All values below are estimates from a machine-learned model of what the named method would give, not calculations or measurements. Some random noise has been added.

ML-r²SCAN+rVV10 | an interface holding nitrogen at an areal density of 4.8 nm^-2 between In(101) and Al-terminated γ-LiAlO2-structured LiAlO2(101) (remark: this method failed a lab check: a work of adhesion's change between two substrates) | interfacial work of separation | 1.70 J/m²
Based on ML-r²SCAN+rVV10, the impurity-modified work of separation for the Ta(110)-on-Co2Si-structured Ni2Si(100) interface carrying 2.6e14 hydrogen atoms per square centimetre (remark: this method has passed no lab check, and failed one on pairs that react) is estimated at about 4.3 J/m².
The relaxed film-substrate work of separation that ML-r²SCAN assigns to a layer of Rh(001) on a substrate of HfO2(-111) (baddeleyite type) with 1.4e15 atoms/cm² of hydrogen sandwiched between them (remark: not checked against measurements) is about 0.4 J/m².
With the ML-r²SCAN functional, the work of separation for an interface holding 9.8 atoms of nitrogen per square nanometre between Sn(100) and fluorite-structured CoSi2(111) (remark: not checked against measurements) works out to about 1.12 J/m².
For Sn(100) on Al2O3(0001) (corundum type) with hydrogen at 4.3 atoms per nm² between them (remark: not checked against measurements), the relaxed work of separation at the ML-r²SCAN level of theory is 0.1 J/m².
